Rough figures, taken from calculations and perturbed at random.

The approximate HSE06 hybrid DFT prediction for the transition level above valence band (+1/0) of a pair made of copper at an interstitial site and magnesium substituting for aluminum in α-Al₂O₃ (remark: Mg_Al–Cu_i can rearrange into a lower defect) is 2.81 eV.
Density functional theory with approximate r²SCAN+rVV10 with HSE06 band edges puts the hole barrier from the lower sheet into the upper for LaOCl/Mo₀.₂₅W₀.₇₅Te₂ bilayer (remark: this method failed a lab check: barrier for holes) at 3.50 eV.
[approximate HSE06 hybrid DFT] The binding energy (positive if they attract) (between neutral defects) for a pair made of hydrogen at an interstitial site and hydrogen at an interstitial site in zircon-type O₄SiZr is about 3.50 eV.
Q: What is the approximate HSE06 hybrid DFT migration barrier (along [0 1 0]) for interstitial nickel diffusion in θ-Al₂O₃ (C2/m, #12, neutral)? A: about 0.3 eV.
Estimated valence offset (film less substrate) for a hexagonal Si₃N₄(112̄0)/tetragonal CdGeAs₂(101) stack (approximate r²SCAN+rVV10 with HSE06 band edges): -0.44 eV.
The activation energy of diffusion that approximate r2SCAN meta-GGA assigns to iridium-vacancy-assisted migration of iridium-site germanium in fcc Ir (Fm3̄m, #225) is about 3.35 eV.
The segregation energy at the deepest site for Cr in the Cu matrix (T = 800 K), according to approximate r2SCAN meta-GGA, is about -0.54 eV.
For a system consisting of N on O's site next to a vacancy of Al in θ-Al2O3 (C2/m) (remark: N_O–v_Al(-3) may not be converged; N_O–v_Al can rearrange into a lower defect), the approximate HSE06 hybrid DFT transition level below conduction band (-2/-3) is 3.0 eV.
For the migration barrier (in all three dimensions) for interstitial manganese diffusion in bixbyite O₃Y₂ (Ia3̄, #206, +2 charge state, unpaired electrons: 5), the approximate r2SCAN meta-GGA value is 0.6 eV.
For Sb in place of N at the interface of In0.25Ga0.75N on GaN(0001) (2.85×10¹⁴ per cm²), the energy relative to the main interface site (in place of N, in the interior of GaN) expected from approximate r2SCAN meta-GGA is 0.70 eV.
Approximate HSE06 (Ansatz, on a learned potential's structure, coarse mesh) | a Σ = 5 (310) CSL boundary of Cu in its second atomic arrangement with C inserted in cavity no. 2 | segregation energy per defect | -0.3 eV
